# Learned estimates of DFT results (not simulated directly)

Ag2SrBe2F8 (R-3m, no. 166); ML-DFT-HSE06; predicted E_gap: 4.68 eV
Ba15Gd2Bi11O38 (P-1, no. 2); ML-DFT-HSE06; predicted E_gap: 0.10 eV
CaGa2I6 (R3); ML-GW (G₀W₀@r2SCAN); predicted E_gap: 4.33 eV
CrH9C6N2 (Cmc2_1, no. 36); ML-DFT-HSE06; predicted E_gap: 3.89 eV
TlAgTiTe3 (P2_1/m, no. 11); ML-DFT-HSE06; predicted E_gap: 0.41 eV
CoP4O11 (cobalt ultraphosphate) (P-1, no. 2); ML-DFT-HSE06; predicted E_gap: 5.04 eV
RbAuP2 (C2/c); ML-DFT-HSE06; predicted E_gap: 1.31 eV
AsON (Cmcm); ML-DD-r2SCANH; predicted E_gap: 1.97 eV
Ba2SrBi2 (P-3m1, no. 164); ML-DFT-HSE06; predicted E_gap: 0.56 eV
Ca6CdSi6Hg2O21 (C2/m, no. 12); ML-DFT-HSE06; predicted E_gap: 3.98 eV
MgBeTe2 (P3m1); ML-DD-r2SCANH with spin-orbit coupling; predicted E_gap: 2.93 eV
Sr4BiS6 (C2/m); ML-DFT-HSE06; predicted E_gap: 0.18 eV
Sr3In4 (P42/mnm); ML-DFT-HSE06; predicted E_gap: 0.00 eV
Si13H16N2O3Pd (P-1, no. 2); ML-DFT-HSE06; predicted E_gap: 2.73 eV
(NH4)4P2O7 (C2/c); ML-DFT-HSE06; predicted E_gap: 6.76 eV
Mg2InBi2 (P2_1/m, no. 11); ML-DFT-HSE06; predicted E_gap: 0.00 eV